Nominal ML-estimated coefficient of thermal conductivity of S0.2Se0.8MgBi: 0.64 W/(m K)
Nominal ML-estimated coefficient of thermal conductivity of LaSc3Al4O12: 6.2 W/(m K)